Surrogate-model predictions

compound & theory & work of separation [J/m²] \\
\hline
hexagonal MoC (11$\bar{2}$0) on tetragonal SrNb$_4$O$_6$ (001) & surrogate r2SCAN+rVV10 & 1.8 \\